## Ca1 Ga2 O10 Si3 (P1)
ML-DFT (r2SCAN) results
electron effective mass: 0.48 electron masses